# Neural-network predictions for known or invented materials

ML-PBE0 run on Al2O3 in C2/m, Mg on Al's site (remark: further charges may be stable) finished: transition level above valence band (0/-1) = 1.20 eV
ML-r2SCAN with HSE06 band edges run on Mg2(InO3)F in Pnma, S on F's site (remark: further charges may be stable) finished: transition level above valence band (0/-1) = 1.68 eV
ML-hybrid DFT (HSE06) run on monoclinic Mg2Si2As3P in C2, no. 5, Nb-for-Si substitution (remark: further charges may be stable) finished: transition level above valence band (0/-1) = 1.63 eV
ML-hybrid DFT (HSE06) run on tetragonal Zr3GeO8 in I-42m, no. 121, Zr vacancy (remark: further charges may be stable) finished: transition level above valence band (0/-1) = 1.73 eV
ML-hybrid DFT (HSE06) run on monoclinic Hg2(MoO4)(OH)2 in C2/c, no. 15, H vacancy (remark: further charges may be stable) finished: transition level above valence band (0/-1) = 1.38 eV
ML-DD-RSH-CAM run on La3AsTe3 in R3c, Si on As's site (remark: further charges may be stable) finished: transition level above valence band (0/-1) = 0.28 eV
ML-r2SCAN with HSE06 band edges run on trigonal BaSrZn2O2Se2 in P3m1, no. 156, In-for-Sr substitution (remark: further charges may be stable) finished: transition level above valence band (0/-1) = 2.25 eV
ML-hybrid DFT (HSE06) run on orthorhombic NdVO4 in Cmcm, no. 63, vanadium on the Nd site (remark: further charges may be stable; 4f levels left out) finished: transition level above valence band (0/-1) = 3.67 eV
ML-r2SCAN with HSE06 band edges run on trigonal SrGeWO6 in P312, no. 149, vanadium-for-Ge substitution (remark: further charges may be stable) finished: transition level above valence band (0/-1) = 3.50 eV
ML-DD-RSH-CAM run on BaZn2PbS4 in C2221, N on S's site (remark: further charges may be stable) finished: transition level above valence band (0/-1) = 0.52 eV
ML-hybrid DFT (HSE06) run on Sr3SiO in Pnma, B on Si's site (remark: further charges may be stable) finished: transition level above valence band (0/-1) = 0.35 eV
ML-r2SCAN with HSE06 band edges run on tetragonal AgZn2GaS4 in I-42m, no. 121, Zn vacancy (remark: further charges may be stable) finished: transition level above valence band (0/-1) = 0.66 eV
ML-DD-RSH-CAM run on rhombohedral V2SeS6 in R3, no. 146, Cl-for-S substitution (remark: further charges may be stable) finished: transition level above valence band (0/-1) = 0.86 eV
ML-DD-RSH-CAM run on orthorhombic SiSe2 in Ibam, no. 72, N-for-Se substitution (remark: further charges may be stable) finished: transition level above valence band (0/-1) = 1.37 eV
ML-r2SCAN with HSE06 band edges run on TiO2 in Pbcn, Mn on Ti's site (remark: further charges may be stable) finished: transition level above valence band (0/-1) = 2.76 eV
ML-hybrid DFT (HSE06) run on trigonal HgTe4 in P3_121, no. 152, Te vacancy (remark: further charges may be stable) finished: transition level above valence band (0/-1) = 0.42 eV
ML-DD-RSH-CAM run on orthorhombic YCdInS4 in Imma, no. 74, S on the In site (remark: further charges may be stable) finished: transition level above valence band (0/-1) = 1.56 eV
ML-hybrid DFT (HSE06) run on trigonal CaTiTeO6 in P312, no. 149, N-for-O substitution (remark: further charges may be stable) finished: transition level above valence band (0/-1) = 2.57 eV
ML-r2SCAN with HSE06 band edges run on chalcopyrite-type BeSiP2, O-for-P substitution (remark: further charges may be stable) finished: transition level above valence band (0/-1) = 1.63 eV
ML-hybrid DFT (HSE06) run on monoclinic YMoN3 in P2_1/m, no. 11, Mo vacancy (remark: further charges may be stable) finished: transition level above valence band (0/-1) = 2.07 eV
ML-r2SCAN+rVV10 with HSE06 band edges run on MgTe in F-43m, Co on Mg's site (remark: further charges may be stable) finished: transition level above valence band (0/-1) = 2.33 eV
ML-r2SCAN with HSE06 band edges run on monoclinic YOF in P2_1/c, no. 14, Er-for-Y substitution (remark: further charges may be stable; 4f levels left out) finished: transition level above valence band (0/-1) = 6.31 eV
ML-r2SCAN with HSE06 band edges run on tetragonal Ag2CdGeSe4 in I-42m, no. 121, Ag on the Cd site (remark: further charges may be stable) finished: transition level above valence band (0/-1) = 0.08 eV
ML-r2SCAN+rVV10 with HSE06 band edges run on hexagonal CsCdBr3 in P6_3/mmc, no. 194, Li-for-Cd substitution (remark: further charges may be stable) finished: transition level above valence band (0/-1) = 1.06 eV